Estimates for ideal, clean interfaces

formula, method, remark, work of separation [J m⁻²]
P63/mmc MnBi(10-10) on Im-3m Li(111), estimated r²SCAN+rVV10, -, 1.59
cubic Au(111)/tetragonal Nb5Ge3(101), estimated r²SCAN+rVV10, -, 3.01
P4/mmm MnIr(110) on Im-3m Nb(100), estimated r²SCAN+rVV10, -, 4.35
Pm-3m TiIr3(100) on P-3m1 Ho2O2Se(01-11), estimated r²SCAN+rVV10, this method failed a lab check: work of separation, 2.23
orthorhombic Sb2S3(100)/tetragonal CaHCl(001), estimated r²SCAN+rVV10, -, 0.23
Fe(110) on LiF(110) (rock salt structure), estimated r²SCAN+rVV10, this method failed a lab check: a work of adhesion's change between two substrates, 0.93
Cmcm HfGe2(010) on Fm-3m Xe(111), estimated r²SCAN+rVV10, this method failed a lab check: work of separation, 0.3
cubic Pd(100)/tetragonal SmSF(001), estimated r²SCAN+rVV10, this method failed a lab check: work of separation, 2.05
rhombohedral YOF(01-12)/hexagonal BN(0001), estimated r²SCAN+rVV10, -, 0.34
P63/mmc Tm(0001) on Cmcm SrSn(010), estimated r²SCAN+rVV10, -, 1.3
tetragonal Mo3B2(110)/trigonal PtSe2(0001), estimated r²SCAN+rVV10, -, 2.22
cubic NdHg(100)/cubic LaZn(111), estimated r²SCAN+rVV10, -, 2.12
cubic NbN(100)/tetragonal GeO2(101), estimated r²SCAN+rVV10, this method failed a lab check: work of separation, 2.48
CuAu(101) on BiOCl(001) (matlockite structure), estimated r²SCAN+rVV10, this method failed a lab check: a work of adhesion's change between two substrates, 0.43
tetragonal Cu2ZnSnS4(001)/rhombohedral LaAlO3(01-12), estimated r²SCAN+rVV10, -, 1.49
I4/mmm SrGa4(103) on P63/mmc AuSn(10-10), estimated r²SCAN+rVV10, -, 1.27
hexagonal Ti(10-11)/orthorhombic CoB(001), estimated r²SCAN+rVV10, -, 6.17
cubic HgF2(111)/rhombohedral ZrCl2(0001), estimated r²SCAN+rVV10, -, 0.46
orthorhombic TiSi(110)/cubic Pd(110), estimated r²SCAN+rVV10, -, 3.94
hexagonal ZrTe(11-20)/monoclinic Gd3BiO3(001), estimated r²SCAN+rVV10, this method failed a lab check: work of separation, 1.49
monoclinic MnPS3(001)/trigonal Mg4Nb2O9(0001), estimated r²SCAN+rVV10, -, 0.42
P213 PdGa(111) on Im-3m Fe(111), estimated r²SCAN+rVV10, -, 3.97
rhombohedral NaScO2(10-11)/tetragonal PbTiO3(100), estimated r²SCAN+rVV10, -, 1.32
orthorhombic YGe(111)/hexagonal Mg(0001), estimated r²SCAN+rVV10, -, 1.27
hexagonal BeO(10-10)/rhombohedral TlBiTe2(0001), estimated r²SCAN+rVV10, -, 0.32
orthorhombic Mo2C(111)/orthorhombic TaB(010), estimated r²SCAN+rVV10, -, 5.13
Ir(111)/Ta-terminated Ta2AlC(0001) (211 MAX structure) interface, estimated r²SCAN+rVV10, "this method has passed no lab check, and failed one on pairs that react", 6.31
hexagonal Li3N(10-10)/orthorhombic Cd2GeAs4(001), estimated r²SCAN+rVV10, -, 0.56
Im-3m Nb(110) on P-1 CaGe2O5(100), estimated r²SCAN+rVV10, this method failed a lab check: work of separation, 2.58
hexagonal TaB2(10-11)/hexagonal Zn(0001), estimated r²SCAN+rVV10, -, 1.77
tetragonal TaO2(101)/orthorhombic InVO4(010), estimated r²SCAN+rVV10, this method failed a lab check: work of separation, 1.61
cubic Al(110)/orthorhombic Sr3As4(110), estimated r²SCAN+rVV10, this method failed a lab check: work of separation, 0.94